Learned estimates of DFT results for real and hypothetical materials (not simulated directly).

| Compound | Space group | Case | Theory | Result |
|---|---|---|---|---|
| orthorhombic Zn5MoZr6 | No. 65 | (010) face | ML-r2SCAN meta-GGA | adsorption energy of Cl by r2SCAN -2.81 eV |
| Cu2In3 | I4/mmm | (101) surface | ML-RPBE | adsorption energy of CO by RPBE -0.33 eV |
| Hf6NiAl2 | P-62m | (10-10) surface | an ML model of the study of adsorption in HSE06+D4 (starting from r2SCAN+rVV10's structures) | adsorption energy of S by HSE06+D4 -3.88 eV |
| tetragonal AlSiGe3Pt16 | No. 129 | (001) face | ML-r2SCAN meta-GGA | adsorption energy of H by r2SCAN -0.64 eV |
| Y4ZrAs5 | I4 | (001) surface | ML-BEEF-vdW, on RPBE's structures | adsorption energy of H by BEEF-vdW 0.59 eV |
| monoclinic LiMn31Si8Ga12 | No. 6 | (001) face | ML-RPBE | adsorption energy of H by RPBE -0.48 eV |
| monoclinic HfTe2O6 | No. 14 | (011) face | an ML model of the study of adsorption in HSE06+D4 (starting from r2SCAN's structures) | adsorption energy of OH by HSE06+D4 1.78 eV |
| IrPd5 | Imma | (101) surface | ML-RPBE | adsorption energy of O by RPBE 0.90 eV |
| orthorhombic Pt27Nb6MnMg8 | No. 47 | (001) face | ML-r2SCAN meta-GGA | adsorption energy of F by r2SCAN -1.02 eV |
| ThOsAlH2 | P63/mmc | (10-12) surface | ML-r2SCAN meta-GGA | adsorption energy of N by r2SCAN -1.81 eV |
| tetragonal SnCrPo | No. 129 | (101) face | an ML model of the study of adsorption in HSE06 (starting from r2SCAN's structures) | adsorption energy of O by HSE06 0.19 eV |
| trigonal VLi2O2 | No. 164 | (10-12) face | ML-r2SCAN meta-GGA | adsorption energy of S by r2SCAN -1.85 eV |
| monoclinic Al3S3N2O | No. 3 | (101) face | an ML model of the study of adsorption in HSE06+D4 (starting from r2SCAN's structures) | adsorption energy of OH by HSE06+D4 -0.35 eV |
| Mn4Cu2O | Fd-3m | (111) surface | ML-RPBE | adsorption energy of H by RPBE -0.47 eV |
| monoclinic PbU | No. 12 | (010) face | ML-RPBE | adsorption energy of C by RPBE 1.83 eV |
| hexagonal GaZnCr4C2 | No. 187 | (10-11) face | ML-r2SCAN meta-GGA | adsorption energy of F by r2SCAN -1.31 eV |
| rhombohedral Au2Pd4Sn6Ti2Gd3 | No. 166 | (0001) face | ML-RPBE | adsorption energy of H by RPBE -0.06 eV |
| orthorhombic bismuth indate (BiInO3) | No. 54 | (100) face | an ML model of the study of adsorption in HSE06 (starting from r2SCAN+rVV10's structures) | adsorption energy of CO by HSE06 -0.20 eV |
| Al8B | I4/mmm | (110) surface | ML-RPBE | adsorption energy of CH3 by RPBE 0.61 eV |
| tetragonal InAu5Cu2 | No. 139 | (112) face | ML-r2SCAN meta-GGA | adsorption energy of F by r2SCAN -0.19 eV |
| zircon-type praseodymium orthovanadate | - | (001) face | ML-RPBE | adsorption energy of H by RPBE 0.23 eV |
| monoclinic Hg4SbS7 | No. 8 | (001) face | an ML model of the study of adsorption in HSE06+D4 (starting from r2SCAN+rVV10's structures) | adsorption energy of S by HSE06+D4 0.49 eV |
| monoclinic NiO2Si3 | No. 14 | (100) face | ML-RPBE | adsorption energy of O by RPBE -0.64 eV |
| hexagonal Mo3K2As3 | No. 187 | (11-20) face | an ML model of the study of adsorption in HSE06+D4 (starting from r2SCAN's structures) | adsorption energy of S by HSE06+D4 -1.44 eV |